Machine-learning estimates

crystal; space group; functional; remark; highest zone-center phonon frequency [cm⁻¹]
RbCaDySe3; P21/m; ML-HSE06+D3; without LO-TO splitting; 230
C14H19ClO; P1; ML-r2SCAN meta-GGA; without LO-TO splitting; 3140
Li3Mn8O16; Pm; ML-r2SCAN+U; without LO-TO splitting; 731
SrZnAl2S5; I4/mcm; ML-r2SCAN meta-GGA; without LO-TO splitting; 544
La2GaSbO7; Imma; ML-r2SCAN meta-GGA; without LO-TO splitting; 728
In3GaAs2P2; Amm2; ML-HSEsol; without LO-TO splitting; 340
OsAsS; Pm; ML-r2SCAN meta-GGA; without LO-TO splitting; 435
RbK2NpO5; Immm; ML-r2SCAN meta-GGA; without LO-TO splitting; 746
HfGeWSe4O2; R-3m; ML-r2SCAN meta-GGA; without LO-TO splitting; 666
Ca2Pd3O8; R-3m; ML-r2SCAN meta-GGA; without LO-TO splitting; 614
Li4Ni2Si3O10; Cmcm; ML-r2SCAN meta-GGA; without LO-TO splitting; 1049
CaP4SO14; R-3m; ML-r2SCANh; without LO-TO splitting; 1419